# Machine-learning estimates for materials that may not exist (not first-principles results)

ML-r²SCAN and r²SCAN+rVV10 predicts that Sr<sub>3</sub>HgTeSe<sub>3</sub> (space group P-1) has a low-frequency dielectric constant of 13.

ML-r²SCAN+rVV10 gives BaSO<sub>4</sub> (barium sulfate) (space group P2<sub>1</sub>/c) a low-frequency dielectric constant of 8.

ML-DFT-r2SCAN gives CsGaO<sub>2</sub> (space group Fd-3m) a low-frequency dielectric constant of 12.

ML-DFT-r2SCAN predicts that FrMgAlF<sub>6</sub> (space group Imma) has a low-frequency dielectric constant of 7.

ML-r²SCAN and HSE06 predicts that Ba<sub>2</sub>Be(OH)<sub>6</sub> (space group P2<sub>1</sub>/c) has a low-frequency dielectric constant of 12.

ML-r²SCAN and HSE06 gives BaHgGe<sub>4</sub>Se<sub>13</sub>S<sub>3</sub> (space group Pnc2) a low-frequency dielectric constant of 10.

ML-r²SCAN+U and HSE06 predicts that YAl2InW2O12 (space group P4/mmm) has a low-frequency dielectric constant of 26.

ML-DFT-r2SCAN gives Sr<sub>2</sub>Sb<sub>3</sub>O<sub>6</sub>I (space group P2<sub>1</sub>/m) a low-frequency dielectric constant of 14.